Source of all values: a machine-learned model estimating the named method's output, not calculations or measurements. Some random noise has been added.

Evaluating the neutral-pair binding energy for the first-neighbour pair formed by the Mo-on-Ga substitution and B at a site normally held by Ga in GaSb (F-43m) with ML-estimated HSE06 gives 0.30 eV.
ML-estimated HSE06 neutral-state binding energy for an extra Ag atom between lattice sites and substitutional Cu on the Si site on neighbouring sites in HfSiO4: 5.9 eV.
For a pair of adjacent defects in bulk 2H-WSe2 comprising the Cr interstitial and Zn on the W sublattice, the defect-pair binding energy (all species neutral, positive for attraction) expected from ML-estimated HSE06 is 3.8 eV.
The pairing energy (isolated neutral defects minus neutral pair, positive if bound) for a pair of adjacent defects in C (Fd-3m) comprising substitutional Al on the C site and a substitutional Si atom, according to ML-estimated HSE06, is about -0.2 eV.
ML-estimated HSE06 puts the neutral complex binding energy for the Te vacancy as a nearest neighbour of H at a site normally held by Te in ZnTe at 1.5 eV.
For the nearest-neighbour configuration of an extra Cr atom between lattice sites and substitutional S on the O site in MgO, the binding energy (energy released when two neutral defects form a neutral pair) at the ML-estimated HSE06 level of theory is about 1.37 eV.
For the pair binding strength (energy by which the neutral pair lies below its separate neutral constituents) for the product of the Ag_i defect falling into the Hf monovacancy in HfO2 (P21/c), the ML-estimated HSE06 value is 7.4 eV.
Note on substitutional vanadium on the Ga site paired with Cl on the As sublattice at nearest-neighbour distance in zinc-blende GaAs (remark: all defects neutral): binding energy with ML-estimated HSE06 is 0.5 eV.
Based on ML-estimated HSE06, the pair binding energy (neutral charge states, negative if unbound) for the As-on-O substitution as a nearest neighbour of Ba on the Cu sublattice in cuprite Cu2O is estimated at 0.7 eV.
Note on 4H-SiC with Fe substituting for Si sitting right next to the Na_i defect: binding energy (cost of moving the two defects far apart, all species neutral) with ML-estimated HSE06 is about 3.5 eV.
Applied to the 1NN complex of the Ag interstitial with Cl at an interstitial site in zinc-blende BAs (remark: all defects neutral), ML-estimated HSE06 gives the binding energy as 1.9 eV.
The short answer is that the ML-estimated HSE06 neutral-pair binding energy for one C atom in place of a host Te atom with a single La atom replacing Te as its nearest neighbour in monolayer MoTe2 is 0.55 eV.
Evaluating the complex binding energy (sum of the two neutral formation energies minus that of the neutral pair) for a defect pair in Y2O3 with a single Ta atom replacing Y next to a single Ag interstitial with ML-estimated HSE06 gives about 0.1 eV.
For the 1NN complex of the O_i defect with a single P atom replacing O in rock-salt MgO, ML-estimated HSE06 gives the neutral binding energy (referenced to the two isolated neutral defects, positive if pairing is favoured) as 1.4 eV.
For the Zn interstitial captured by the Ca monovacancy in CaF2 (Fm-3m) (remark: all defects neutral), the ML-estimated HSE06 defect-pair binding energy is 9.64 eV.
